Machine-learning estimates, not calculations

compound, space group, system, method, remark, result
wurtzite BeO, P63mc, first-neighbour pair formed by the I_O substitutional defect and the N-on-O substitution, ML-predicted HSE06, shallow levels aren't counted, position of the +1/0 level above the VBM 2.51 eV
4H-SiC, -, nearest-neighbor pair of a Ti_Si substitution and an arsenic atom occupying a carbon site, estimated HSE06, -, energy gain upon As_C(+1) + Ti_Si(-1) → As_C–Ti_Si(0) 1.14 eV
monoclinic HfO2, P21/c, one Be atom in an interstitial position paired with F occupying one O site at nearest-neighbour distance, estimated HSE06, -, fixed-charge binding energy for F_O(+1) + Be_i(+2) → F_O–Be_i(+3) -0.45 eV
θ-Al2O3, -, Al vacancy and the As_Al substitutional defect side by side, ML-HSE06, shallow levels aren't counted, -1/-3 charge-state transition energy above the VBM 4.67 eV